Surrogate-model predictions for real and hypothetical materials

Formula & Space group & Case & Method & Ionization potential [eV] \\
\hline
(110) BeAs2 surface & C2/c, #15 & from the bulk band edges & ML-r2SCAN meta-GGA & 4.96 \\
(001) Tl2WO6 surface & P42/mnm, #136 & from the bulk band edges & ML-HSE06 hybrid DFT & 7.12 \\
(010) SrSO4 surface & Cmcm, #63 & from the bulk band edges & ML-r2SCAN meta-GGA & 7.59 \\
(1-11) Ba6Si2OS surface & P1, #1 & from the bulk band edges & ML-HSE06 hybrid DFT & 2.19 \\
(11-20) La3Tl3Si4Te12 surface & R-3m, #166 & from the bulk band edges & ML-r2SCAN+rVV10 & 4.90 \\
(100) MnO surface & Fm-3m, #225 & from the bulk band edges & ML-HSE06 hybrid DFT & 4.80 \\
BaCa2OsH8 & P42/mmc & (001) surface, from the bulk band edges & ML-HSE06 hybrid DFT & 4.15 \\
Ba(AlF4)2 & P1 & (310) surface, from the bulk band edges & ML-r2SCAN meta-GGA & 10.14 \\
(100) HgPuF6 surface & Fm-3m, #225 & from the bulk band edges & ML-r2SCAN meta-GGA & 7.82 \\
LiSr3SbO6 & R-3c & (01-12) surface, from the bulk band edges & ML-HSE06 hybrid DFT & 4.47 \\
(113) ordered Ba0.5Sr0.5O2 surface & P4/mmm, #123 & from the bulk band edges & ML-HSE06 hybrid DFT & 4.77 \\
(20-23) Ca2HgH6 surface & P-3m1, #164 & from the bulk band edges & ML-HSE06 hybrid DFT & 4.78 \\